Surrogate-model predictions

compound	symmetry	system	method	remark	result
ferroelectric orthorhombic hafnium dioxide	-	chromium–tantalum complex (Cr_i–Ta_Hf)	ML-predicted HSE06 hybrid DFT	shallow levels aren't counted	transition level ε(+2/+1) measured from the VBM 3.5 eV
HfZrO4	Pc	Ba on Hf's site next to Sr on Zr's site, an ordered alloy	estimated HSE06 hybrid DFT	shallow levels aren't counted	transition level ε(-2/-4) measured from the VBM 1.94 eV
GaN (gallium(III) nitride)	-	tin–silicon complex (Sn_Ga–Si_N)	ML-predicted HSE06 hybrid DFT	shallow levels aren't counted	transition level ε(+1/0) measured from the VBM 0.89 eV
AlN (aluminium nitride)	-	hafnium–arsenic complex (Hf_Al–As_N)	estimated HSE06 hybrid DFT	shallow levels aren't counted	transition level ε(+1/0) measured from the VBM 4.57 eV
α-aluminium oxide	-	vacancy–beryllium complex (Vac_O–Be_Al)	ML-HSE06 hybrid DFT	shallow levels aren't counted	transition level ε(+1/0) measured from the VBM 4.38 eV